Estimates for ideal, clean interfaces

## Fm-3m YSe(100) on Im-3m Nb(100)
estimated r2SCAN+rVV10 results
ideal work of separation: 1.89 J m-2

## CoPt(001)/MgAl2O4(100)
estimated r2SCAN+rVV10 results
remark: this method failed a lab check: work of separation
ideal work of separation: 2.06 J m-2

## TbTe(100)/YSe(100)
estimated r2SCAN+rVV10 results
ideal work of separation: 0.56 J m-2

## ThN(100)/LuRh2(110)
estimated r2SCAN+rVV10 results
ideal work of separation: 3.49 J m-2

## Ccce AuSn4(010) on Pnnm PtGe2(101)
estimated r2SCAN+rVV10 results
ideal work of separation: 1.49 J m-2

## TiSi2(010) (Cmcm)/TeO3(01-12)
estimated r2SCAN+rVV10 results
remark: this method failed a lab check: work of separation
ideal work of separation: 6.46 J m-2

## Tl(0001) deposited on InTaO4(−111) (wolframite structure)
estimated r2SCAN+rVV10 results
remark: this method failed a lab check: a work of adhesion's change between two substrates
ideal work of separation: 0.59 J m-2

## Ta3B2(110)/SrNiF6(11-20)
estimated r2SCAN+rVV10 results
remark: this method failed a lab check: work of separation
ideal work of separation: 5.1 J m-2

## F-43m NiMnSb(110) on Im-3m Ta(100)
estimated r2SCAN+rVV10 results
ideal work of separation: 3.46 J m-2

## ZrRu(100)/LaSb(100)
estimated r2SCAN+rVV10 results
ideal work of separation: 3.24 J m-2

## Cmc21 Rb2S3(110) on P-6m2 GaSe(0001)
estimated r2SCAN+rVV10 results
ideal work of separation: 0.23 J m-2

## Pnma LaCrO3(100) on Pnma Sb2S3(100)
estimated r2SCAN+rVV10 results
ideal work of separation: 0.61 J m-2